These calculated values have been blurred a little, so none is exact

[approximate HSE06] wurtzite GaN, carbon-fluorine pair (C_{N}–F_{i}) (remark: C_N–F_i can rearrange into a lower defect): (0/-2) defect level above the top of the valence band = 1.82 eV
[approximate HSE06] diamond-cubic Si, gold diffusing interstitially, q = +1: E_mig for 3D diffusion = 0.13 eV
[approximate HSE06] monoclinic HfO2, lanthanum-niobium pair (La_{Hf}–Nb_{Hf}): (+2/+1) defect level above the top of the valence band = 0.23 eV
[approximate HSE06] wurtzite AlN, lithium-magnesium pair (Li_{Al}–Mg_{Al}): (0/-1) defect level above the top of the valence band = 0.8 eV
[approximate HSE06] 4H-SiC, fluorine-magnesium pair (F_{C}–Mg_{Si}): pair binding energy (neutral pair from neutral constituents, positive means attraction) = 5.84 eV
[approximate HSE06] wurtzite ZnO, magnesium-sodium pair (Mg_{Zn}–Na_{Zn}) (remark: a level of Na_Zn may be missing): pair binding energy (Mg_{Zn}^0 + Na_{Zn}^-1 -> (Mg_{Zn}-Na_{Zn})^-1, positive means attraction) = 0.13 eV
[approximate HSE06] cubic BN (space group F-43m, cubic), oxygen-silicon pair (O_{N}–Si_{B}): pair binding energy (Fermi energy at the valence band edge, positive means attraction) = -0.83 eV
[approximate HSE06] alpha-quartz SiO2 (space group P3221, trigonal), magnesium-sodium pair (Mg_{Si}–Na_{i}) (remark: the host may rearrange around Mg_Si–Na_i(+2); the host may rearrange around Mg_Si–Na_i(+1)): (+2/+1) defect level above the top of the valence band = 0.26 eV
[approximate r2SCAN] bulk 2H-MoS2, gold diffusing interstitially, q = +1 (remark: r2SCAN's barrier changed by -0.11 eV from the smaller supercell to the larger, so it may not be converged in the cell's size): migration barrier within the (0 0 1) plane = 0.57 eV
[approximate r2SCAN] ordered crystalline InGaZnO4, gold diffusing interstitially, q = +1 (remark: r2SCAN's barrier changed by +0.31 eV from the smaller supercell to the larger, so it may not be converged in the cell's size): migration barrier height along [0 1 0] = 1.06 eV
[approximate HSE06] m-ZrO2, nitrogen-tantalum pair (N_{O}–Ta_{Zr}): pair binding energy (neutral pair from neutral constituents, positive means attraction) = 3.86 eV
[approximate HSE06] α-Al2O3 (space group R-3c, rhombohedral), zinc-zinc pair (Zn_{Al}–Zn_{Al}): pair binding energy (Zn_{Al}^0 + Zn_{Al}^0 -> (Zn_{Al}-Zn_{Al})^0, positive means attraction) = 0.34 eV
[approximate HSE06] C-type Y2O3, hafnium-oxygen pair (Hf_{Y}–O_{i}): (-1/-2) defect level above the top of the valence band = 5.43 eV
[approximate HSE06] C (space group Fd-3m), B on C's site next to interstitial C: pair binding energy (B_{C}^-1 + C_{i}^0 -> (B_{C}-C_{i})^-1, positive means attraction) = 0.65 eV
[approximate HSE06] monoclinic HfZrO4 (space group Pc, monoclinic), strontium-strontium pair (Sr_{Hf}–Sr_{Hf}), ordered alloy structure (remark: the host may rearrange around Sr_Hf–Sr_Hf(0)): (0/-2) defect level above the top of the valence band = 2.22 eV
[approximate r2SCAN] Ga2O3 (space group C2/m), Sb migration by the interstitial mechanism, β-phase, charge +5 (remark: r2SCAN's barrier changed by +0.42 eV from the smaller supercell to the larger, so it may not be converged in the cell's size; In r2SCAN a form with the displaced host atom further from the guest, or the host further rearranged, lies up to 0.7 eV below the lowest compact form; The r2SCAN search in 90 sites also met a path whose top is at only about 1.3 eV): migration barrier height along [0 0 1] = 1.6 eV
[approximate HSE06] α-Ge, phosphorus-silicon pair (P_{Ge}–Si_{Ge}): pair binding energy (P_{Ge}^+1 + Si_{Ge}^0 -> (P_{Ge}-Si_{Ge})^+1, positive means attraction) = -0.02 eV
[approximate HSE06] zincblende InP (space group F-43m, cubic), carbon-zinc pair (C_{P}–Zn_{In}) (remark: C_P–Zn_In(+3) has rearranged away from the named sites; C_P–Zn_In(+2) can rearrange into a lower defect; the host may rearrange around C_P–Zn_In(+2); at or just beyond a band edge in HSE06): (+3/+2) defect level above the top of the valence band = -0.4 eV